Rough figures, taken from calculations and perturbed at random

Crystal	Symmetry	System	Method	Remark	Result
zinc oxide	-	Ag_{Zn}-Sn_{Zn}	approximate hybrid DFT (HSE06)	-	pair binding energy (energy released on pairing) for neutral pair from neutral constituents 1.85 eV
m-zirconia	-	Ga_{Zr}-Sc_{Zr}	approximate hybrid DFT (HSE06)	-	pair binding energy (energy released on pairing) for Fermi energy at mid-gap 0.18 eV
alpha-alumina	R-3c, No. 167	Ga_{Al}-Si_{Al}	approximate hybrid DFT (HSE06)	-	pair binding energy (energy released on pairing) for neutral pair from neutral constituents 0.85 eV
silicon	-	Au_{Si}-In_{Si}	approximate hybrid DFT (HSE06)	-	pair binding energy (energy released on pairing) for (Au_{Si}–In_{Si})⁻² formed from Au_{Si}⁻¹ + In_{Si}⁻¹ 0.98 eV
4H-silicon carbide	P6_3mc, No. 186	F_{C}-N_{i}	approximate hybrid DFT (HSE06)	F_C–N_i can rearrange into a lower defect; N_i can rearrange into a lower defect	pair binding energy (energy released on pairing) for neutral pair from neutral constituents 3.85 eV
HfO2	Pca21	Y on Hf's site next to a vacancy of O	approximate hybrid DFT (HSE06)	-	pair binding energy (energy released on pairing) for (Y_{Hf}–Vac_{O})⁺¹ formed from Y_{Hf}⁻¹ + Vac_{O}⁺² 1.07 eV
zinc-blende AlAs	F-43m	O on As's site next to O on As's site	approximate hybrid DFT (HSE06)	the host may rearrange around O_As–O_As(0)	pair binding energy (energy released on pairing) for (O_{As}–O_{As})⁰ formed from O_{As}⁰ + O_{As}⁰ 1.89 eV
2H-tungsten disulfide	P6_3/mmc, No. 194	C_{S}-Mo_{W}	approximate hybrid DFT (HSE06)	-	pair binding energy (energy released on pairing) for (C_{S}–Mo_{W})⁻¹ formed from C_{S}⁻¹ + Mo_{W}⁰ -0.04 eV
gallium nitride	-	C_{N}-Vac_{Ga}	approximate hybrid DFT (HSE06)	C_N–v_Ga(+2) can rearrange into a lower defect; C_N–v_Ga can rearrange into a lower defect	pair binding energy (energy released on pairing) for (C_{N}–Vac_{Ga})⁺² formed from C_{N}⁺¹ + Vac_{Ga}⁺¹ 5.52 eV
gallium arsenide	-	N_{As}-Vac_{As}	approximate hybrid DFT (HSE06)	N_As–v_As can rearrange into a lower defect; v_As can rearrange into a lower defect	pair binding energy (energy released on pairing) for (N_{As}–Vac_{As})⁺¹ formed from N_{As}⁰ + Vac_{As}⁺¹ 0.24 eV
IGZO	P2/m, No. 10	Li_{Zn}-N_{O}, atomically ordered alloy	approximate hybrid DFT (HSE06)	-	pair binding energy (energy released on pairing) for (Li_{Zn}–N_{O})⁻¹ formed from Li_{Zn}⁻¹ + N_{O}⁰ -0.36 eV
zinc selenide	-	Cl_{Se}-Vac_{Zn}	approximate hybrid DFT (HSE06)	-	pair binding energy (energy released on pairing) for Fermi energy at the conduction band edge 1.52 eV
indium phosphide	-	C_{P}-S_{P}	approximate hybrid DFT (HSE06)	-	pair binding energy (energy released on pairing) for Fermi energy at mid-gap 0.44 eV
alpha-quartz silica	P3_221, No. 154	C_{Si}-Cu_{i}	approximate hybrid DFT (HSE06)	C_Si–Cu_i can rearrange into a lower defect	pair binding energy (energy released on pairing) for (C_{Si}–Cu_{i})⁺¹ formed from C_{Si}⁰ + Cu_{i}⁺¹ 0.61 eV
tetragonal strontium titanate	-	F_{O}-Mg_{Ti}	approximate hybrid DFT (HSE06)	sensitive to the host's soft mode; the perfect host can distort, which the reference lacks; the host may rearrange around F_O–Mg_Ti(+1); the host may rearrange around Mg_Ti(0)	pair binding energy (energy released on pairing) for (F_{O}–Mg_{Ti})⁺¹ formed from F_{O}⁺¹ + Mg_{Ti}⁰ -0.12 eV
carbon	Fd-3m, No. 227	Al_{C}-Vac_{C}	approximate hybrid DFT (HSE06)	-	pair binding energy (energy released on pairing) for neutral pair from neutral constituents 7.09 eV
beta-gallium oxide	C2/m, No. 12	Fe_{Ga}-Mg_{Ga}	approximate hybrid DFT (HSE06)	-	pair binding energy (energy released on pairing) for Fermi energy at the conduction band edge -0.4 eV
beta-Si3N4	P63/m	C on N's site next to interstitial O	approximate hybrid DFT (HSE06)	the host may rearrange around C_N–O_i(-3); the host may rearrange around O_i(-2)	pair binding energy (energy released on pairing) for Fermi energy at the conduction band edge -0.65 eV
c-indium oxide	-	C_{O}-F_{O}	approximate hybrid DFT (HSE06)	C_O–F_O(+7) may not be converged; C_O(+6) may not be converged	pair binding energy (energy released on pairing) for (C_{O}–F_{O})⁺⁷ formed from C_{O}⁺⁶ + F_{O}⁺¹ -1.71 eV
α-quartz GeO2	P3121	Al on Ge's site next to Si on Ge's site	approximate hybrid DFT (HSE06)	-	pair binding energy (energy released on pairing) for neutral pair from neutral constituents -0.33 eV
aluminum nitride	-	Ge_{Al}-Sc_{Al}	approximate hybrid DFT (HSE06)	some electrons of Ge_Al–Sc_Al(-2) may be the host's own	pair binding energy (energy released on pairing) for (Ge_{Al}–Sc_{Al})⁻² formed from Ge_{Al}⁻¹ + Sc_{Al}⁰ + e⁻ 0.37 eV
germanium	-	Vac_{Ge}-O_{i}	approximate hybrid DFT (HSE06)	-	pair binding energy (energy released on pairing) for neutral pair from neutral constituents 1.88 eV
2H-MoS2	P63/mmc	Ta on Mo's site next to interstitial H	approximate hybrid DFT (HSE06)	-	pair binding energy (energy released on pairing) for (Ta_{Mo}–H_{i})⁻¹ formed from Ta_{Mo}⁻¹ + H_{i}⁰ 0.24 eV
fluorite calcium fluoride	-	O_{F}-Vac_{F}	approximate hybrid DFT (HSE06)	-	pair binding energy (energy released on pairing) for (O_{F}–Vac_{F})⁺¹ formed from O_{F}⁰ + Vac_{F}⁺¹ 0.13 eV